Task: estimate the ML-r2SCAN+rVV10 shifted to the HSE06 gap result for ordered Mg0.5Zn0.5Te [R3m].
Answer: direct absorption coefficient at 589 nm 0.1 per μm

Task: estimate the ML-r2SCAN shifted to the HSE06 gap result for CuDyS3Sc [P2_12_12_1].
Answer: direct absorption coefficient at 589 nm 13.8 per μm

Task: estimate the ML-r2SCAN+U shifted to the HSE06 gap result for Be2F7LiNa2 [P-42_1m].
Answer: direct absorption coefficient at 589 nm 0.0 per μm

Q: What does ML-r2SCAN+rVV10 shifted to the HSE06 gap give for AgBiLiSe4Y [P2/m]?
A: The direct absorption coefficient at 589 nm is 0.6 per μm.

Q: What does ML-r2SCAN+U+rVV10 shifted to the HSE06 gap give for Br9Fe2I3Tc2 [C2/c]?
A: The direct absorption coefficient at 589 nm is 4.8 per μm.

Task: estimate the ML-r2SCAN+rVV10 shifted to the HSE06 gap result for C12H10K2N4O10 [P2_1/m].
Answer: direct absorption coefficient at 589 nm 0.0 per μm

Q: What does ML-r2SCAN shifted to the HSE06 gap give for Ac3Mg3I2ClO18 [R3m]?
A: The direct absorption coefficient at 589 nm is 0.0 per μm.

Task: estimate the ML-r2SCAN shifted to the HSE06 gap result for ordered Mg0.75Hg0.25Se [Pmn2_1].
Answer: direct absorption coefficient at 589 nm 0.0 per μm

Q: What does ML-r2SCAN shifted to the HSE06 gap give for AlCaF6Li [P-31c]?
A: The direct absorption coefficient at 589 nm is 0.0 per μm.

Q: What does ML-r2SCAN shifted to the HSE06 gap give for AlKLa2O10Ta2 [C2/c]?
A: The direct absorption coefficient at 589 nm is 0.0 per μm.

Q: What does ML-r2SCAN shifted to the HSE06 gap give for KSc3O5 [Pnma]?
A: The direct absorption coefficient at 589 nm is 0.0 per μm.

Q: What does ML-r2SCAN+rVV10 shifted to the HSE06 gap give for ordered InSe0.25S0.75 [P6_3/mmc]?
A: The direct absorption coefficient at 589 nm is 2.4 per μm.

Task: estimate the ML-r2SCAN+rVV10 shifted to the HSE06 gap result for BaBi2Rb2V [P2].
Answer: direct absorption coefficient at 589 nm 19.9 per μm

Q: What does ML-r2SCAN shifted to the HSE06 gap give for EuMnSbCl [P4/nmm]?
A: The direct absorption coefficient at 589 nm is 15.2 per μm.

Q: What does ML-r2SCAN+U+rVV10 shifted to the HSE06 gap give for Cl6MnV2 [C2/m]?
A: The direct absorption coefficient at 589 nm is 0.0 per μm.

Q: What does ML-r2SCAN shifted to the HSE06 gap give for GdO2P2YZn2 [P4mm]?
A: The direct absorption coefficient at 589 nm is 0.1 per μm.

Task: estimate the ML-r2SCAN shifted to the HSE06 gap result for AgF6K2Na [P2_1/c].
Answer: direct absorption coefficient at 589 nm 0.0 per μm

Q: What does ML-r2SCAN+rVV10 shifted to the HSE06 gap give for C6H4FeN5 [P-1]?
A: The direct absorption coefficient at 589 nm is 0.0 per μm.

Q: What does ML-r2SCAN shifted to the HSE06 gap give for EuKNaO5Ta [P4/nmm]?
A: The direct absorption coefficient at 589 nm is 0.0 per μm.

Q: What does ML-r2SCAN shifted to the HSE06 gap give for Cr5KS8 [C2/m]?
A: The direct absorption coefficient at 589 nm is 0.4 per μm.

Task: estimate the ML-r2SCAN shifted to the HSE06 gap result for MoN2Sr [P6_3/mmc].
Answer: direct absorption coefficient at 589 nm 27.6 per μm

Task: estimate the ML-r2SCAN+rVV10 shifted to the HSE06 gap result for Hg2S3Zn [Pc].
Answer: direct absorption coefficient at 589 nm 7.1 per μm

Task: estimate the ML-r2SCAN shifted to the HSE06 gap result for B2Ba2NiO6 [C2/m].
Answer: direct absorption coefficient at 589 nm 0.0 per μm

Task: estimate the ML-r2SCAN+U shifted to the HSE06 gap result for GaLaO4 [P3].
Answer: direct absorption coefficient at 589 nm 0.0 per μm

Task: estimate the ML-r2SCAN shifted to the HSE06 gap result for Ag3AuS2 [P1].
Answer: direct absorption coefficient at 589 nm 2.2 per μm

Task: estimate the ML-r2SCAN+rVV10 shifted to the HSE06 gap result for Tl3Sb2Br6Cl3 [P-3m1].
Answer: direct absorption coefficient at 589 nm 0.0 per μm

Task: estimate the ML-r2SCAN+rVV10 shifted to the HSE06 gap result for Bi12Mg12P2Sb2Sr9 [P2_12_12_1].
Answer: direct absorption coefficient at 589 nm 17.8 per μm

Q: What does ML-r2SCAN+U shifted to the HSE06 gap give for CaFeO6W2 [P1]?
A: The direct absorption coefficient at 589 nm is 1.9 per μm.

Q: What does ML-r2SCAN+rVV10 shifted to the HSE06 gap give for C7H12O4 [C2]?
A: The direct absorption coefficient at 589 nm is 0.0 per μm.

Task: estimate the ML-r2SCAN shifted to the HSE06 gap + SOC result for Ba15O32Sn8Sr [Cm].
Answer: direct absorption coefficient at 589 nm 0.0 per μm

Q: What does ML-r2SCAN+rVV10 shifted to the HSE06 gap give for C6H4CuN5 [P-1]?
A: The direct absorption coefficient at 589 nm is 0.0 per μm.

Q: What does ML-r2SCAN+rVV10 shifted to the HSE06 gap give for C28H22Cl4N2Pt [P-1]?
A: The direct absorption coefficient at 589 nm is 0.0 per μm.